Surrogate-model predictions

formula & functional & remark & work of separation [J/m^2] \\
\hline
Nb$_2$Se$_3$(10-1)/BaSnO$_3$(110) interface & surrogate r2SCAN+rVV10 & this method failed a lab check: work of separation & 0.87 \\
AcH$_2$(110)/LaSF(101) interface & surrogate r2SCAN+rVV10 & this method failed a lab check: work of separation & 1.09 \\
NbAs$_2$(20-1)/Fe$_2$B(211) interface & surrogate r2SCAN+rVV10 & - & 2.83 \\
Zr$_9$S$_2$(101)/CaTi$_2$O$_4$(001) interface & surrogate r2SCAN+rVV10 & - & 2.44 \\
WC(10-11)/LaCu$_2$(0001) interface & surrogate r2SCAN+rVV10 & - & 3.41 \\
tetragonal YSi$_2$(001)/Pt$_2$B(0001) interface & surrogate r2SCAN+rVV10 & - & 3.41 \\
Fm-3m AcH2(111) on Pm-3m PdCu3(110) & surrogate r2SCAN+rVV10 & - & 2.58 \\
Fm-3m Cs2SnCl6(110) on R-3m LaSb5O12(10-14) & surrogate r2SCAN+rVV10 & - & 0.33 \\
PbS(100)/CaCl$_2$(100) interface & surrogate r2SCAN+rVV10 & - & 0.39 \\
P6/mmm LaGa2(0001) on P6/mmm NdGa2(10-11) & surrogate r2SCAN+rVV10 & - & 2.27 \\
Nb(110) on TiC(001) (rock salt structure) & surrogate r2SCAN+rVV10 & this method has passed no lab check, and failed one on pairs that react & 3.76 \\
Mn$_2$Au(001)/orthorhombic BaTiO$_3$(100) interface & surrogate r2SCAN+rVV10 & this method failed a lab check: work of separation & 1.95 \\
Fm-3m PrN(100) on Fd-3m MgSc2S4(100) & surrogate r2SCAN+rVV10 & - & 0.87 \\
Pt$_2$B(0001)/Ti$_2$N(110) interface & surrogate r2SCAN+rVV10 & - & 5.04 \\
Ag(111) on top of rock salt-type ScN(001) & surrogate r2SCAN+rVV10 & this method failed its lab check & 1 \\
P4/mbm Mo3B2(201) on Pm-3n V3Sn(110) & surrogate r2SCAN+rVV10 & - & 5.45 \\
BaH$_2$(011)/RbLuO$_2$(0001) interface & surrogate r2SCAN+rVV10 & - & 0.21 \\
HfB$_2$(0001)/AcH$_2$(111) interface & surrogate r2SCAN+rVV10 & - & 2.61 \\
hexagonal MoTe$_2$(0001)/K$_3$Sb(0001) interface & surrogate r2SCAN+rVV10 & - & 0.34 \\
Mg(0001) on Sr-ended SrZrO3(101) (orthorhombic perovskite structure) & surrogate r2SCAN+rVV10 & this method failed a lab check: a work of adhesion's change between two substrates & 0.72 \\
Nb$_2$AlC(0001)/Sr$_2$NI(0001) interface & surrogate r2SCAN+rVV10 & this method failed a lab check: work of separation & 0.79 \\
P6/mmm TaB2(10-12) on Pm-3m YbIn(111) & surrogate r2SCAN+rVV10 & - & 2.78 \\
TiSi$_2$(021) [Cmcm]/CuBS$_2$(101) interface & surrogate r2SCAN+rVV10 & this method failed a lab check: work of separation & 1.59 \\
hexagonal Co(10-10)/Ba$_2$ZnBi$_2$(010) interface & surrogate r2SCAN+rVV10 & this method failed a lab check: work of separation & 1.45 \\
NbGa$_3$(112)/ZnTe(110) interface & surrogate r2SCAN+rVV10 & this method failed a lab check: work of separation & 0.78 \\
ScAl$_3$(110)/AlF$_3$(11-20) interface & surrogate r2SCAN+rVV10 & this method failed a lab check: work of separation & 0.84 \\
Cd(0001) on MgF2(101) (rutile structure) & surrogate r2SCAN+rVV10 & this method failed a lab check: a work of adhesion's change between two substrates & 0.3 \\
ScSb(100)/Y$_2$C$_3$(100) interface & surrogate r2SCAN+rVV10 & - & 1.61 \\
Cu$_3$Sn(001)/MnO$_2$(100) interface & surrogate r2SCAN+rVV10 & this method failed a lab check: work of separation & 1.46 \\
Ti$_5$Si$_3$(10-10)/δ-NbN(100) interface & surrogate r2SCAN+rVV10 & - & 3.58 \\
P-3m1 La2O3(01-11) on Fm-3m CeO2(111) & surrogate r2SCAN+rVV10 & - & 1.44 \\
Pnma Pt2Ge3(100) on Im-3m Na(100) & surrogate r2SCAN+rVV10 & - & 1.39 \\